ML-r2SCAN+rVV10 shifted to the HSE06 gap predicts that KInSnCl6 (P-1) has an estimated onset–gap separation (E_onset − E_gap) of 0.174 eV.
ML-r2SCAN shifted to the HSE06 gap predicts that RaYF5 (#198) has an estimated onset–gap separation (E_onset − E_gap) of 0.130 eV.
ML-r2SCAN shifted to the HSE06 gap gives Cu10Zn2Sc4S13 (#121) an estimated onset–gap separation (E_onset − E_gap) of 0.181 eV.
ML-r2SCAN+rVV10 shifted to the HSE06 gap gives LiTcO2F4 (P-421m) an estimated onset–gap separation (E_onset − E_gap) of 0.034 eV.
ML-r2SCAN shifted to the HSE06 gap gives KGdSnO4 (#113) an estimated onset–gap separation (E_onset − E_gap) of 0.301 eV.
ML-r2SCAN shifted to the HSE06 gap gives Li4Ga3Ag2As3Se12 (#156) an estimated onset–gap separation (E_onset − E_gap) of 0.692 eV.
ML-r2SCAN shifted to the HSE06 gap gives Cs2SrGeO4 (P21/c) an estimated onset–gap separation (E_onset − E_gap) of 0.480 eV.
ML-r2SCAN+U shifted to the HSE06 gap gives MnPaZrO6 (#15) an estimated onset–gap separation (E_onset − E_gap) of 0.209 eV.
ML-r2SCAN+U shifted to the HSE06 gap gives Ga6Fe2Ge3PbO20 (I-42d) an estimated onset–gap separation (E_onset − E_gap) of 0.499 eV.
ML-r2SCAN shifted to the HSE06 gap gives Sc9Ta3GaAgO23 (#33) an estimated onset–gap separation (E_onset − E_gap) of 0.203 eV.
ML-r2SCAN+rVV10 shifted to the HSE06 gap predicts that Bi2MoO6 (#4) has an estimated onset–gap separation (E_onset − E_gap) of 0.222 eV.
ML-r2SCAN+rVV10 shifted to the HSE06 gap predicts that ScInGa2Te6 (#12) has an estimated onset–gap separation (E_onset − E_gap) of 0.400 eV.
ML-r2SCAN+rVV10 shifted to the HSE06 gap gives Na2AsTe2 (#19) an estimated onset–gap separation (E_onset − E_gap) of 0.098 eV.
ML-r2SCAN+rVV10 shifted to the HSE06 gap gives HfMo3Cl10 (C2/m) an estimated onset–gap separation (E_onset − E_gap) of 0.066 eV.
ML-r2SCAN+rVV10 shifted to the HSE06 gap predicts that K3CeSc3Se8 (#166) has an estimated onset–gap separation (E_onset − E_gap) of 0.267 eV.
ML-r2SCAN+rVV10 shifted to the HSE06 gap gives CuTiPTe5 (#2) an estimated onset–gap separation (E_onset − E_gap) of 0.140 eV.
ML-r2SCAN+rVV10 shifted to the HSE06 gap gives Ga12H13PO3 (#4) an estimated onset–gap separation (E_onset − E_gap) of 0.202 eV.
ML-r2SCAN+rVV10 shifted to the HSE06 gap gives Zn(ClO4)2 (#148) an estimated onset–gap separation (E_onset − E_gap) of 0.826 eV.
ML-r2SCAN shifted to the HSE06 gap predicts that SnMo3Pb8O16 (#146) has an estimated onset–gap separation (E_onset − E_gap) of 0.127 eV.
ML-r2SCAN shifted to the HSE06 gap+SOC gives Li2O3 (#60) an estimated onset–gap separation (E_onset − E_gap) of 0.177 eV.
ML-r2SCAN+rVV10 shifted to the HSE06 gap gives Na3InSb2 (#72) an estimated onset–gap separation (E_onset − E_gap) of 0.443 eV.
ML-r2SCAN+rVV10 shifted to the HSE06 gap gives In4CuAg3Cl16 (#112) an estimated onset–gap separation (E_onset − E_gap) of 0.235 eV.
ML-r2SCAN shifted to the HSE06 gap predicts that Nb2RhOsSn2 (#122) has an estimated onset–gap separation (E_onset − E_gap) of 0.437 eV.
ML-r2SCAN+rVV10 shifted to the HSE06 gap predicts that NiH6Cl2 (#12) has an estimated onset–gap separation (E_onset − E_gap) of 0.300 eV.